CaMgC$_2$O$_6$ (10$\bar{1}$4) [R$\bar{3}$]/NaNO$_3$ (11$\bar{2}$0) [R$\bar{3}$c] stack / ML-r2SCAN+rVV10 (remark: this method failed a lab check) / work of separation 0.6 J/m²
hexagonal Sc$_4$AlC$_3$ [P6$_3$/mmc], neutral aluminum-site vacancy (VAl), aluminum chemical potential at its upper limit / ML-r2SCAN meta-GGA / defect formation energy 1.3 eV
tetragonal Ag$_{11}$Ni$_4$O$_{24}$ [I4$_1$/a] / ML-r2SCAN meta-GGA / shear modulus 50 GPa
junction between In$_{0.75}$Al$_{0.25}$As$_{0.75}$Sb$_{0.25}$ and AlAs$_{1-x}$Sb$_x$ (x = 0.75) (substrate: InAs(001)) / ML-HSE06+SOC (remark: this method failed a lab check) / electron barrier from the first layer into the second 0.9 eV
junction between In$_x$Al$_{1-x}$P (x = 0.875) and In$_{0.5}$Al$_{0.1875}$Ga$_{0.3125}$As (substrate: Zn$_{0.875}$Cd$_{0.125}$Se(001)) / ML-HSE06+SOC (remark: this method failed a lab check) / electron barrier from the first layer into the second -0.2 eV
rhombohedral CaMn(SO$_4$)$_2$ [R$\bar{3}$] / ML-r2SCAN+U / hole mass 6 m_e
amorphous 32.8B$_2$O$_3$–43.8TiO$_2$–13.1Ta$_2$O$_5$–10.2HfO$_2$ (mol%) / ML-r2SCAN+rVV10 (remark: a learned potential made the glass) / formation energy -2.9 eV/atom
orthorhombic Rh$_3$AuAl$_2$(131) [Cmmm] / ML-r2SCAN meta-GGA / work function 4.9 eV
orthorhombic Tb$_2$ThO$_5$ [Pnma] / ML-HSE06 hybrid DFT / electronic permittivity 4.1
Sr2IrO3 [Immm] / ML-r2SCAN meta-GGA / phonon-limited resistivity at 300 K 12 μΩ cm
Pd (110) contact to 1L-Bi$_2$Se$_3$ / ML-r2SCAN+rVV10 / unrelaxed work of separation 2.3 J/m²
Ag (001) deposited on spinel-structured MgAl$_2$O$_4$ (001) / ML-r2SCAN+rVV10 with HSE06 band edges / electron barrier 3.0 eV
largely disordered Pb$_3$Ti/a-HfO$_2$ interface / ML-r2SCAN meta-GGA (remark: a learned potential made the glass; this method failed a lab check) / effective work function 3.8 eV
Li$_2$S (111) [Fm$\bar{3}$m]/GdScO$_3$ (001) [Pnma] stack, fit 2 / ML-r2SCAN+rVV10 (remark: this method failed a lab check) / work of separation 0.8 J/m²
Mg6Mn6Al11Rh2Au [P4/mbm] / ML-r2SCAN meta-GGA / bulk modulus 88 GPa
triclinic Ca$_8$Zn$_3$CuO$_{12}$ [P1], T = 300 K / ML-r2SCAN meta-GGA / isotopically pure lattice thermal conductivity 2.9 W/(m K)